Surrogate-model predictions for possibly hypothetical materials (not calculations):

formula & functional & remark & Ev(film) - Ev(substrate) [eV] \\
\hline
tetragonal zinc tin phosphide (110)/rhombohedral KPrS2 (10-14) interface & ML-r²SCAN+rVV10 with HSE06 band edges & 4f levels left out & 1.18 \\
rhombohedral barium hexafluorostannate (11-20)/wurtz-stannite AgCd2GaS4 (010) interface & ML-r²SCAN+rVV10 with HSE06 band edges & - & -4.80 \\
rhombohedral AgScO2 (0001)/anti-K2NiF4-type Ca4Bi2O (001) interface & ML-r²SCAN+rVV10 with HSE06 band edges & - & -2.18 \\
I-4 BAsO4(100) on Cmc21 K2S3(110) & ML-r²SCAN+rVV10 with HSE06 band edges & - & -5.47 \\
cubic titanium cobalt antimonide (100)/tetragonal copper aluminum diselenide (110) interface & ML-r²SCAN+rVV10 with HSE06 band edges & - & 0.38 \\
P3121 Te(10-10) on P4/mmm K2PdCl4(111) & ML-r²SCAN+rVV10 with HSE06 band edges & - & 2.32 \\
cubic SiC2N4 (111)/marcasite-type osmium diantimonide (010) interface & ML-r²SCAN+rVV10 with HSE06 band edges & - & -1.72 \\
P3121 AlAsO4(0001) on F-43m GaAs(110) & ML-r²SCAN+rVV10 with HSE06 band edges & - & -4.01 \\
P-4m2 AlGaAs2(100) [zincblende (110)] on 4H SiC(10-10) & ML-r²SCAN+rVV10 with HSE06 band edges & - & 0.73 \\
P63/mmc BN(0001) on Fm-3m K2Se(110), fit 2 & ML-r²SCAN+rVV10 with HSE06 band edges & - & -1.96 \\
Pa-3 MgTe2(100) on P-1 HfZrO4(001) [baddeleyite (001)] & ML-r²SCAN+rVV10 with HSE06 band edges & - & 3.26 \\
orthorhombic Sr2PdO3 (001)/cubic germanium (111) interface, lattice match 2 & ML-r²SCAN+rVV10 with HSE06 band edges & - & -1.33 \\